Formula; Symmetry; Functional; Remark; Result
GaInTeSe; P-6m2; an ML model of an optimally tuned hybrid with spin-orbit coupling; -; estimated band-gap energy 1.12 eV
a-B0.56Mg0.2Si0.17Ca0.07O1.45; -; ML-r²SCAN+rVV10; a learned potential made the glass; E-modulus 58 GPa
La3NO3; Pnma; ML-r²SCAN; -; electronic contribution to the dielectric constant 5.17
Sc4Pd2W5; Pbam; ML-r²SCAN; -; modulus of rigidity (G) 69 GPa